Compound	Theory	Remark	Result
β-Al1.5Ga0.5O3/β-Al0.75In0.25GaO3 on β-Al1.5Ga0.5O3(010)	an ML model of a dielectric-dependent hybrid with spin–orbit coupling	this method failed a lab check	CBM of β-Al$_{0.75}$In$_{0.25}$GaO$_3$ relative to β-Al$_{1.5}$Ga$_{0.5}$O$_3$ -1.1 eV
SrGeO$_3$/Ag$_{0.5}$K$_{0.5}$NbO$_3$ heterostructure, (001) orientation, at the in-plane lattice constant of KNbO$_3$	an ML model of a dielectric-dependent hybrid with spin–orbit coupling	this method failed a lab check	CBM of K$_{0.5}$Ag$_{0.5}$NbO$_3$ relative to SrGeO$_3$ 0.7 eV
KNbO$_3$/PbTiO$_3$ heterostructure, (001) orientation, at the in-plane lattice constant of YScO$_3$	an ML model of a dielectric-dependent hybrid with spin–orbit coupling	this method failed a lab check	CBM of PbTiO$_3$ relative to KNbO$_3$ 0.5 eV
LaSc$_{0.25}$Ga$_{0.75}$O$_3$/PbGe$_{0.25}$Ti$_{0.75}$O$_3$ heterostructure, (001) orientation, at the in-plane lattice constant of LSAT	an ML model of a dielectric-dependent hybrid with spin–orbit coupling	this method failed a lab check	CBM of PbTi$_{0.75}$Ge$_{0.25}$O$_3$ relative to LaGa$_{0.75}$Sc$_{0.25}$O$_3$ -2.9 eV
K0.5Ag0.5TaO3/K0.5Ag0.5Nb0.75Sb0.25O3 on KNbO3(001)	an ML model of a dielectric-dependent hybrid with spin–orbit coupling	this method failed a lab check	CBM of K$_{0.5}$Ag$_{0.5}$Nb$_{0.75}$Sb$_{0.25}$O$_3$ relative to K$_{0.5}$Ag$_{0.5}$TaO$_3$ -0.6 eV
Ag$_{0.5}$K$_{0.5}$SbO$_3$/PbHf$_{0.25}$Zr$_{0.75}$O$_3$ heterostructure, (001) orientation, at the in-plane lattice constant of BiSc$_{0.25}$In$_{0.75}$O$_3$	an ML model of a dielectric-dependent hybrid with spin–orbit coupling	this method failed a lab check	CBM of PbZr$_{0.75}$Hf$_{0.25}$O$_3$ relative to K$_{0.5}$Ag$_{0.5}$SbO$_3$ 2.7 eV
K0.5Ag0.5TaO3/CaHfO3 on KNbO3(001)	an ML model of a dielectric-dependent hybrid with spin–orbit coupling	this method failed a lab check	CBM of CaHfO$_3$ relative to K$_{0.5}$Ag$_{0.5}$TaO$_3$ 2.6 eV
YScO3/Ca0.5Pb0.5Sn0.75Ge0.25O3 on Ca0.5Pb0.5Zr0.5Hf0.5O3(001)	an ML model of a dielectric-dependent hybrid with spin–orbit coupling	this method failed a lab check	CBM of Ca$_{0.5}$Pb$_{0.5}$Sn$_{0.75}$Ge$_{0.25}$O$_3$ relative to YScO$_3$ -3.0 eV
β-Ga$_{1.5}$In$_{0.5}$O$_3$/β-In$_{0.5}$Al$_{1.5}$O$_3$ heterostructure, (−201) orientation, at the in-plane lattice constant of β-Al$_{0.25}$In$_{0.25}$Ga$_{1.5}$O$_3$	an ML model of a dielectric-dependent hybrid with spin–orbit coupling	this method failed a lab check	CBM of β-Al$_{1.5}$In$_{0.5}$O$_3$ relative to β-In$_{0.5}$Ga$_{1.5}$O$_3$ 1.1 eV
LaScO$_3$/Sr$_{0.5}$Ca$_{0.5}$Zr$_{0.5}$Hf$_{0.5}$O$_3$ heterostructure, (001) orientation, at the in-plane lattice constant of NdScO$_3$	an ML model of a dielectric-dependent hybrid with spin–orbit coupling	this method failed a lab check	CBM of Sr$_{0.5}$Ca$_{0.5}$Zr$_{0.5}$Hf$_{0.5}$O$_3$ relative to LaScO$_3$ -0.6 eV
PbSnO$_3$/KNb$_{0.5}$Ta$_{0.5}$O$_3$ heterostructure, (001) orientation, at the in-plane lattice constant of LaGaO$_3$	an ML model of a dielectric-dependent hybrid with spin–orbit coupling	this method failed a lab check	CBM of KTa$_{0.5}$Nb$_{0.5}$O$_3$ relative to PbSnO$_3$ -0.5 eV
β-Ga$_2$O$_3$/β-AlGa$_{0.75}$In$_{0.25}$O$_3$ heterostructure, (010) orientation, at the in-plane lattice constant of β-Al$_{0.25}$In$_{0.25}$Ga$_{1.5}$O$_3$	an ML model of a dielectric-dependent hybrid with spin–orbit coupling	this method failed a lab check	CBM of β-AlIn$_{0.25}$Ga$_{0.75}$O$_3$ relative to β-Ga$_2$O$_3$ 0.6 eV
PbTiO$_3$/BaZrO$_3$ heterostructure, (001) orientation, at the in-plane lattice constant of LSAT	an ML model of a dielectric-dependent hybrid with spin–orbit coupling	this method failed a lab check	CBM of BaZrO$_3$ relative to PbTiO$_3$ 1.4 eV
Pb$_{0.5}$Ba$_{0.5}$HfO$_3$/LaLuO$_3$ heterostructure, (001) orientation, at the in-plane lattice constant of PbSnO$_3$	an ML model of a dielectric-dependent hybrid with spin–orbit coupling	this method failed a lab check	CBM of LaLuO$_3$ relative to Ba$_{0.5}$Pb$_{0.5}$HfO$_3$ 2.5 eV
Ba$_{0.5}$Pb$_{0.5}$Zr$_{0.5}$Hf$_{0.5}$O$_3$/SrHfO$_3$ heterostructure, (001) orientation, at the in-plane lattice constant of NdScO$_3$	an ML model of a dielectric-dependent hybrid with spin–orbit coupling	this method failed a lab check	CBM of SrHfO$_3$ relative to Ba$_{0.5}$Pb$_{0.5}$Zr$_{0.5}$Hf$_{0.5}$O$_3$ 1.4 eV
β-Al$_{1.25}$In$_{0.5}$Ga$_{0.25}$O$_3$/β-In$_{0.5}$Al$_{1.5}$O$_3$ heterostructure, (010) orientation, at the in-plane lattice constant of β-AlIn$_{0.25}$Ga$_{0.75}$O$_3$	an ML model of a dielectric-dependent hybrid with spin–orbit coupling	this method failed a lab check	CBM of β-Al$_{1.5}$In$_{0.5}$O$_3$ relative to β-Al$_{1.25}$In$_{0.5}$Ga$_{0.25}$O$_3$ 0.4 eV